Machine-learning estimates, not calculations

compound, theory, remark, W_sep [J m⁻²]
film of Cd(0001) on InTaO4(−111), ML-r²SCAN+rVV10, this method failed a lab check: a work of adhesion's change between two substrates, 0.59
rhombohedral KHoS2(0001) on top of cubic AlP(111)A, ML-r²SCAN+rVV10, -, 0.34
tetragonal NbRu(101) on top of D019 Ti3Al(0001), ML-r²SCAN+rVV10, -, 4.56
hexagonal Pr(0001) on top of orthorhombic Ca2SnO4(101), ML-r²SCAN+rVV10, this method failed a lab check: work of separation, 1.82
Pm-3m BaZrO3(100) on Fd-3m MgAl2O4(100), ML-r²SCAN+rVV10, -, 2.05
Im-3m Na(110) on P6/mmm YSi2(11-20), ML-r²SCAN+rVV10, -, 0.9
face-centered cubic Pt(111) on top of hexagonal MgB2(10-11), ML-r²SCAN+rVV10, -, 3.9
tetragonal Sn(100) on top of tetragonal MgSiAs2(101), ML-r²SCAN+rVV10, this method failed a lab check: work of separation, 0.88
hexagonal Pm(0001) on top of tetragonal Sr4As2O(001), ML-r²SCAN+rVV10, this method failed a lab check: work of separation, 1.02
Pm-3m NdZn(110) on P-3m1 SiTe2(0001), ML-r²SCAN+rVV10, -, 1.96
cubic TaN(100) on top of post-perovskite CaPtO3(010), ML-r²SCAN+rVV10, this method failed a lab check: work of separation, 2.14
hexagonal YCu5(0001) on top of hexagonal BaAgSb(0001), ML-r²SCAN+rVV10, this method failed a lab check: work of separation, 0.88
Fd-3m MgCu2(111) on Aea2 Si2CN4(100), ML-r²SCAN+rVV10, this method failed a lab check: work of separation, 1.51
monoclinic CuAl(10-1) on top of cubic CoAl(110), ML-r²SCAN+rVV10, -, 3.4
orthorhombic CoGe2(201) on top of cubic AlP(110), ML-r²SCAN+rVV10, this method failed a lab check: work of separation, 1.34
α-Co2Si(001) on top of tetragonal MoO2(001), ML-r²SCAN+rVV10, -, 2.39
film of Be(0001) on IrO2(110), ML-r²SCAN+rVV10, "this method has passed no lab check, and failed one on pairs that react", 3.62
cubic TiC(100) on top of orthorhombic Sr3As4(010), ML-r²SCAN+rVV10, this method failed a lab check: work of separation, 0.84
TiO2(101) [P42/mnm] on top of cubic Rb2S(111), ML-r²SCAN+rVV10, -, 0.36
film of Au(111) on TaB(101), ML-r²SCAN+rVV10, "this method has passed no lab check, and failed one on pairs that react", 2.88
Pbcn Rh2S3(010) on Fm-3m KI(110), ML-r²SCAN+rVV10, -, 0.37
hexagonal BaAgSb(0001) on top of rhombohedral Bi2Se3(0001), ML-r²SCAN+rVV10, -, 0.52
rhombohedral Sb(0001) on top of pyrochlore Bi2Ir2O7(111), ML-r²SCAN+rVV10, -, 0.93
MAX-phase Zr2InN(0001) on top of hexagonal Pt2Ge(11-21), ML-r²SCAN+rVV10, -, 4.73